formula, method, work of adhesion W_adh for rigid separation [J/m²]
single-layer bismuth telluride supported on palladium (100), ML-r2SCAN+rVV10, 2.42
single-layer α-In2Se3 (octahedral indium down) supported on tin (100), ML-r2SCAN+rVV10, 0.46
single-layer α-In2Se3 (octahedral indium down) supported on Ti2CCl2, ML-r2SCAN+rVV10, 0.24
single-layer zirconium disulfide supported on nickel disilicide (111), ML-r2SCAN+rVV10, 0.72
single-layer gallium(II) sulfide supported on vanadium nitride (100), ML-r2SCAN+rVV10, 0.49
monolayer SnO on Co(10-10), ML-r2SCAN+rVV10, 1.62
single-layer palladium diselenide supported on niobium (110), ML-r2SCAN+rVV10, 5.27
single-layer tin selenide supported on tungsten disilicide (110), ML-r2SCAN+rVV10, 1.54
single-layer indium monoselenide supported on Td-MoTe2, ML-r2SCAN+rVV10, 0.23
single-layer zirconium triselenide supported on 1T-TaS2, ML-r2SCAN+rVV10, 0.32
monolayer PbI2 on TaN(100), ML-r2SCAN+rVV10, 1.66
single-layer WSSe (S side down) supported on zirconium silicon sulfide, ML-r2SCAN+rVV10, 0.30
monolayer SnS2 on Cu(110), ML-r2SCAN+rVV10, 4.36
monolayer SnO on TaSe2, ML-r2SCAN+rVV10, 0.25
monolayer phosphorene on Ru(10-11), ML-r2SCAN+rVV10, 4.95
monolayer arsenene on HfN(100), ML-r2SCAN+rVV10, 1.71
single-layer phosphorene supported on iridium ditelluride, ML-r2SCAN+rVV10, 0.33
single-layer antimonene supported on zinc (10-10), ML-r2SCAN+rVV10, 0.43
single-layer hafnium diselenide supported on nickel ditelluride, ML-r2SCAN+rVV10, 0.28
single-layer bismuth telluride supported on dicalcium nitride, ML-r2SCAN+rVV10, 2.00
monolayer phosphorene on CoSi2(111), ML-r2SCAN+rVV10, 1.28
monolayer BiOCl on Ti3C2Cl2, ML-r2SCAN+rVV10, 0.21
single-layer tin monoxide supported on titanium (10-11), ML-r2SCAN+rVV10, 1.94
single-layer tin selenide supported on 1T-TaSe2, ML-r2SCAN+rVV10, 0.39